Pa-3 PtAs₂ (100)/Fm-3m LiF (100)
functional: ML-r2SCAN+rVV10
remark: this method failed a lab check
separation work: 0.28 J/m^2

I4₁/amd GdVO₄ (100)/C2/c Y₂GeO₅ (20-1)
functional: ML-r2SCAN+rVV10
remark: this method failed a lab check
separation work: 1.29 J/m^2

Fd-3m Si (111)/Pbcm TlF (001), coincidence cell 3
functional: ML-r2SCAN+rVV10
remark: this method failed a lab check
separation work: 1.12 J/m^2

P6₃/mmc MoTe₂ (0001)/Pnma Ca₃AsN (001), coincidence cell 2
functional: ML-r2SCAN+rVV10
remark: this method failed a lab check
separation work: 0.57 J/m^2

Pbcn W₂C (010)/F-43m GaP (110)
functional: ML-r2SCAN+rVV10
remark: this method failed a lab check
separation work: 2.88 J/m^2

P4₂/mnm SnO₂ (101)/P6₃/mmc Na₃P (10-10)
functional: ML-r2SCAN+rVV10
remark: this method failed a lab check
separation work: 1.20 J/m^2

P6₃/mmc MgMoN₂ (0001)/R-3m Al₄C₃ (0001)
functional: ML-r2SCAN+rVV10
remark: this method failed a lab check
separation work: 1.63 J/m^2

P-4m2 InGaSb₂ (100) [zincblende (110)]/R-3c AlF₃ (01-12)
functional: ML-r2SCAN+rVV10
remark: this method failed a lab check
separation work: 0.41 J/m^2

I-4 ZnAl₂Se₄ (100)/I-42d CuGaSe₂ (101)
functional: ML-r2SCAN+rVV10
remark: this method failed a lab check
separation work: 0.53 J/m^2

Fm-3m CoSi₂ (110)/I4/m Ga₂Te₅ (101)
functional: ML-r2SCAN+rVV10
remark: this method failed a lab check
separation work: 1.37 J/m^2

F-43m AlAs(110) on P3121 BaZnO2(0001)
functional: ML-r2SCAN+rVV10
remark: this method failed a lab check
separation work: 1.70 J/m^2

Fd-3m Ti₂C (100)/Fm-3m Co (100)
functional: ML-r2SCAN+rVV10
remark: this method failed a lab check
separation work: 3.94 J/m^2

P-6m2 NbN (10-10)/Fd-3m Ge (100)
functional: ML-r2SCAN+rVV10
remark: this method failed a lab check
separation work: 1.25 J/m^2

P-3m1 MgBr₂ (0001)/P6₃/mmc Ru (0001)
functional: ML-r2SCAN+rVV10
remark: this method failed a lab check
separation work: 0.54 J/m^2

P4/mmm TiAl (001)/P4₂/mnm RuIn₃ (001)
functional: ML-r2SCAN+rVV10
remark: this method failed a lab check
separation work: 3.46 J/m^2

Fm-3m HfO₂ (111)/P4₂/mnm TaO₂ (110)
functional: ML-r2SCAN+rVV10
remark: this method failed a lab check
separation work: 1.87 J/m^2